Machine-learning estimates for possibly hypothetical materials:

[ML-HSE06+SOC] GaP0.375Sb0.625/Al0.1875Ga0.8125As on ZnS0.625Te0.375(110) (remark: this method failed a lab check): conduction band lineup (Al0.1875Ga0.8125As measured from GaP0.375Sb0.625) = 0.0 eV
[an ML model of a dielectric-dependent hybrid+SOC] PbZrO3/YInO3 heterojunction on PbGeO3(001) (remark: this method failed a lab check): conduction band lineup (YInO3 measured from PbZrO3) = 1.0 eV
[ML-HSE06] LaTiO2N (space group I212121), (010) surface, from the bulk band edges: IP = 5.6 eV
[ML-r²SCAN] Mg3Ni4Si4 (space group Immm, orthorhombic): bulk elastic modulus = 125 GPa
[ML-r²SCAN] GaNi on amorphous SiO2 (remark: a learned potential made the glass; this method failed a lab check): metal gate effective work function = 4.3 eV
[ML-r2SCAN with HSE06's shift] melt-quenched amorphous Y0.66Si0.34O1.67 (remark: a learned potential made the glass; this method failed a lab check): predicted E_g (Tauc) = 5.9 eV
[ML-r²SCAN] HfScNbMoO9 (space group Pnma, orthorhombic), neutral O vacancy (VO), in the oxygen-rich limit: E_f = 4.4 eV
[ML-r²SCAN] melt-quenched amorphous Te0.51La0.28Hf0.21O1.86 (remark: a learned potential made the glass): zero-frequency dielectric constant = 18